# ML estimates for real and hypothetical materials

ML-r2SCAN+rVV10 run on Mg12Te6Se3SO2 in #143 finished: elastic stiffness constant C11 = 77 GPa
ML-r²SCAN run on Ba2Zn4Ga in #11 finished: elastic stiffness constant C11 = 55 GPa
ML-r2SCAN+rVV10 and r2SCAN run on Ag2BeGeSe2S2 in #5 finished: elastic stiffness constant C11 = 90 GPa
ML-r2SCAN+U and HSE06 run on Sr2MnSi2O7 in P-421m finished: elastic stiffness constant C11 = 147 GPa
ML-r²SCAN run on Hf4RhBi2 in #140 finished: elastic stiffness constant C11 = 156 GPa
ML-r²SCAN run on ZrPd5Al4 in #123 finished: elastic stiffness constant C11 = 208 GPa
ML-r²SCAN run on Al6Zn7Fe5Ni3 in #65 finished: elastic stiffness constant C11 = 211 GPa
ML-r2SCAN+U run on VNb3(PO4)6 in #1 finished: elastic stiffness constant C11 = 130 GPa
ML-r²SCAN run on Cu3Y8SnS16 in #160 finished: elastic stiffness constant C11 = 105 GPa
ML-r2SCAN+rVV10 run on C4H10CaP2O10 in #15 finished: elastic stiffness constant C11 = 55 GPa
ML-r²SCAN run on Sc2V3W in #166 finished: elastic stiffness constant C11 = 175 GPa
ML-r2SCAN+rVV10 run on GdOI in P4/nmm finished: elastic stiffness constant C11 = 128 GPa
ML-r²SCAN run on Sc11Fe4Ge6 in #12 finished: elastic stiffness constant C11 = 152 GPa
ML-r²SCAN run on Ca2Pd4BeGe3 in #115 finished: elastic stiffness constant C11 = 137 GPa
ML-r²SCAN run on Pt6CuGa in Pm-3 finished: elastic stiffness constant C11 = 313 GPa
ML-r²SCAN run on ZrTi2Rh3PdAs4 in Pm finished: elastic stiffness constant C11 = 222 GPa